Machine-learning estimates, not calculations

tetragonal Sn(100)/rhombohedral Zr<sub>3</sub>O(10-11) stack / ML-estimated r2SCAN+rVV10 / work of separation 2.55 J/m²
WC-type ZrTe(10-10)/tetragonal InGaSb<sub>2</sub>(100) [zincblende (110)] stack / ML-estimated r2SCAN+rVV10 (remark: this method failed a lab check: work of separation) / work of separation 0.31 J/m²
Ga(010) on Ga-terminated Ti<sub>2</sub>GaC(0001) / ML-estimated r2SCAN+rVV10 (remark: this method has passed no lab check, and failed one on pairs that react) / work of separation 2.13 J/m²
I4/mmm Mn3Ga(001) on Fd-3m NdPt2(110) / ML-estimated r2SCAN+rVV10 / work of separation 3.4 J/m²
monoclinic InNbO<sub>4</sub>(110)/cubic C(100) stack / ML-estimated r2SCAN+rVV10 / work of separation 1.44 J/m²
tetragonal NbAs(001)/monoclinic ZnV<sub>2</sub>O<sub>6</sub>(201) stack / ML-estimated r2SCAN+rVV10 (remark: this method failed a lab check: work of separation) / work of separation 3.24 J/m²
hexagonal BN(0001)/TiSi2-type RuAl<sub>2</sub>(111) stack / ML-estimated r2SCAN+rVV10 / work of separation 0.37 J/m²
hexagonal Ho(0001)/cubic ZrIr<sub>3</sub>(111) stack / ML-estimated r2SCAN+rVV10 / work of separation 4.08 J/m²
Tl(0001) on SrO-terminated SrTiO<sub>3</sub>(001) / ML-estimated r2SCAN+rVV10 (remark: this method failed a lab check: a work of adhesion's change between two substrates) / work of separation 0.49 J/m²
Fm-3m SrS(100) on Pmc21 InGaN2(100) [wurtzite (11-20)] / ML-estimated r2SCAN+rVV10 / work of separation 0.78 J/m²
La(001) on LaAlO<sub>3</sub>(11−20) / ML-estimated r2SCAN+rVV10 (remark: this method failed a lab check: a work of adhesion's change between two substrates) / work of separation 1.43 J/m²
orthorhombic PtGe(001)/cubic RuAl(110) stack / ML-estimated r2SCAN+rVV10 / work of separation 3.06 J/m²
monoclinic NbSb<sub>2</sub>(20-1)/orthorhombic BeSiN<sub>2</sub>(100) stack / ML-estimated r2SCAN+rVV10 (remark: this method failed a lab check: work of separation) / work of separation 1.56 J/m²
tetragonal TiAl(110)/tetragonal CuInSe<sub>2</sub>(110) stack / ML-estimated r2SCAN+rVV10 (remark: this method failed a lab check: work of separation) / work of separation 1.65 J/m²
tetragonal Co<sub>2</sub>B(211)/cubic TaIr<sub>3</sub>(110) stack / ML-estimated r2SCAN+rVV10 / work of separation 4.82 J/m²
Cmcm Hf3AlN(010) on P63/mmc MoSe2(0001) / ML-estimated r2SCAN+rVV10 (remark: this method failed a lab check: work of separation) / work of separation 1.73 J/m²
face-centered cubic Ag(110)/cubic Ge(100) stack / ML-estimated r2SCAN+rVV10 (remark: this method failed a lab check: work of separation) / work of separation 1.78 J/m²
hexagonal GdInO<sub>3</sub>(10-10)/δ-ZnCl<sub>2</sub>(010) stack / ML-estimated r2SCAN+rVV10 / work of separation 1.29 J/m²
L10 MnPt(101)/β-PbF<sub>2</sub>(111) stack / ML-estimated r2SCAN+rVV10 (remark: this method failed a lab check: work of separation) / work of separation 0.86 J/m²
RuAl(110) on TiN(110) / ML-estimated r2SCAN+rVV10 (remark: this method has passed no lab check, and failed one on pairs that react) / work of separation 3.66 J/m²
Cd(0001) on KCl(110) / ML-estimated r2SCAN+rVV10 (remark: this method failed a lab check: a work of adhesion's change between two substrates) / work of separation 0.37 J/m²
TiSi2-type RuAl<sub>2</sub>(001)/cubic InSb(111)A stack / ML-estimated r2SCAN+rVV10 / work of separation 1.61 J/m²
Fm-3m NbN(100) on P-3m1 BaMg2As2(0001) / ML-estimated r2SCAN+rVV10 (remark: this method failed a lab check: work of separation) / work of separation 0.94 J/m²
Pnma HfSi(210) on Fd-3m HfMo2(100) / ML-estimated r2SCAN+rVV10 / work of separation 4.61 J/m²
Fm-3m ScB12(110) on I4/mmm Rb2HgO2(001) / ML-estimated r2SCAN+rVV10 (remark: this method failed a lab check: work of separation) / work of separation 0.66 J/m²
tetragonal W<sub>2</sub>B(211)/tetragonal Sn(101) stack / ML-estimated r2SCAN+rVV10 / work of separation 2.67 J/m²
Pm-3m VRh3(110) on R-3 CaSnF6(01-12) / ML-estimated r2SCAN+rVV10 (remark: this method failed a lab check: work of separation) / work of separation 0.98 J/m²
Pm-3n Cr3Si(111) on P63/mmc La(0001) / ML-estimated r2SCAN+rVV10 / work of separation 3.28 J/m²
trigonal Ti<sub>6</sub>O(0001)/hexagonal WB<sub>2</sub>(0001) stack / ML-estimated r2SCAN+rVV10 / work of separation 7.72 J/m²
I-43d Y2C3(110) on P4/mbm V3B2(110) / ML-estimated r2SCAN+rVV10 / work of separation 3.4 J/m²
fcc Cu(100)/tetragonal WB(001) stack / ML-estimated r2SCAN+rVV10 / work of separation 3.95 J/m²
P4/mmm MnGa(001) on P212121 BaGeO3(001) / ML-estimated r2SCAN+rVV10 (remark: this method failed a lab check: work of separation) / work of separation 0.86 J/m²